Neural-network predictions for known or invented materials (not simulated directly):

NaLaGeS4 (space group #11) by ML-r²SCAN+rVV10 shifted to the HSE06 gap => refractive index extrapolated to infinite wavelength 2.3
C24H38N4NiO4P2S4 (space group #2) by ML-r²SCAN+rVV10 shifted to the HSE06 gap => refractive index extrapolated to infinite wavelength 1.7
Al(NH3)2I3 (space group #12) by ML-r²SCAN+rVV10 shifted to the HSE06 gap => refractive index extrapolated to infinite wavelength 1.9
Ce2PuSe6 (cerium plutonium selenide) (space group #204) by ML-r²SCAN shifted to the HSE06 gap => refractive index extrapolated to infinite wavelength 3.8
Mg2ZnMoN4 (magnesium zinc molybdenum nitride) (space group #121) by ML-r²SCAN shifted to the HSE06 gap => refractive index extrapolated to infinite wavelength 2.4
Ba2La3Gd5ZnO15 (space group #2) by ML-r²SCAN shifted to the HSE06 gap => refractive index extrapolated to infinite wavelength 2.0
Ni2SF5 (space group #152) by ML-r²SCAN shifted to the HSE06 gap => refractive index extrapolated to infinite wavelength 1.8
Ca2TcO3N (space group #1) by ML-r²SCAN shifted to the HSE06 gap => refractive index extrapolated to infinite wavelength 2.9
Rb4ZnHg5Pt2Br20 (space group #12) by ML-r²SCAN+rVV10 shifted to the HSE06 gap => refractive index extrapolated to infinite wavelength 2.0
BaPb2Br6 (barium lead bromide) (space group #162) by ML-r²SCAN+rVV10 shifted to the HSE06 gap => refractive index extrapolated to infinite wavelength 2.0
LiSi3BTe8 (space group #2) by ML-r²SCAN shifted to the HSE06 gap => refractive index extrapolated to infinite wavelength 2.8
Tl5Cu3(P2S6)2 (space group #15) by ML-r²SCAN+rVV10 shifted to the HSE06 gap => refractive index extrapolated to infinite wavelength 2.6